Estimates for ideal, clean interfaces

With ML-estimated r2SCAN+rVV10, we obtain for I4/mcm Ta2B(101) on I4/mmm Mn3Ga(001) a work of separation of 3.92 J/m².

Calculations on Fm-3m AgCl(100) on I4/mmm Ba2ZrO4(001) with ML-estimated r2SCAN+rVV10 yield a work of separation of 0.65 J/m².

With ML-estimated r2SCAN+rVV10, we obtain for DyH2(110) on CoGa(110) a work of separation of 2.01 J/m².

Calculations on Mg(0001) on PtO2(110) with ML-estimated r2SCAN+rVV10 (remark: this method failed a lab check: work of separation) yield a work of separation of 4.7 J/m².

With ML-estimated r2SCAN+rVV10, we obtain for R-3m NaInSe2(01-12) on F-43m BN(110) a work of separation of 0.26 J/m².

With ML-estimated r2SCAN+rVV10, we obtain for LuMg(110) on Cu(111) a work of separation of 3.04 J/m².

With ML-estimated r2SCAN+rVV10, we obtain for HfGeTe4(010) on InGaP2(100) [zincblende (110)] a work of separation of 0.41 J/m².

With ML-estimated r2SCAN+rVV10, we obtain for the Sc-terminated ScB2(0001) (aluminium diboride type)–Sb(0001) interface (remark: this method has passed no lab check, and failed one on pairs that react) a work of separation of 1.6 J/m².

Calculations on SnO2(100) on ilmenite-type CaSnO3(10-14) with ML-estimated r2SCAN+rVV10 yield a work of separation of 1.62 J/m².

With ML-estimated r2SCAN+rVV10, we obtain for Mg(10-10) on PdSi(111) a work of separation of 2.19 J/m².

Calculations on the TiO2(101) (rutile structure)–V(110) interface with ML-estimated r2SCAN+rVV10 (remark: this method failed a lab check: a work of adhesion's change between two substrates) yield a work of separation of 3.19 J/m².

Calculations on R-3m PtCoO2(0001) on P63/mmc AuSn(0001) with ML-estimated r2SCAN+rVV10 yield a work of separation of 3.82 J/m².